Surrogate-model predictions

According to ML-predicted HSE06, the complex formed by copper incorporated on the hafnium sublattice and fluorine at an interstitial site in o-hafnia (Pca2_1) has a pairing energy (neutral defects, positive means attraction) of 1.43 eV. At the ML-HSE06 level, Y on Zr's site next to interstitial Mn in monoclinic ZrO2 (P21/c) shows a pairing energy (Y_Zr⁻¹ + Mn_i⁺⁴ -> (Y_Zr–Mn_i)⁺³, positive means attraction) of 1.05 eV. At the surrogate HSE06 level, the complex formed by iron incorporated on the gallium sublattice and nickel at an interstitial site in gallium nitride (GaN) shows a pairing energy (E_F = E_v + E_g/2, positive means attraction) of 0.48 eV. At the estimated HSE06 level, Al on Si's site next to interstitial N in 4H-SiC (P63mc) shows a pairing energy (Al_Si⁻¹ + N_i⁻¹ -> (Al_Si–N_i)⁻², positive means attraction) of -0.31 eV. At the ML-HSE06 level, Li on Ga's site next to interstitial F in β-Ga2O3 (C2/m) shows a pairing energy (Li_Ga⁻² + F_i⁻¹ -> (Li_Ga–F_i)⁻³, positive means attraction) of -0.35 eV. According to ML-HSE06, the complex formed by calcium incorporated on the aluminum sublattice and selenium incorporated on the oxygen sublattice in alpha-aluminum oxide (R-3c) has a pairing energy (neutral defects, positive means attraction) of 1.9 eV. At the estimated HSE06 level, the complex formed by hafnium incorporated on the zinc sublattice and potassium incorporated on the indium sublattice in IGZO (InGaZnO4) (P2/m) (an ordered alloy) shows a pairing energy (neutral defects, positive means attraction) of 5.37 eV.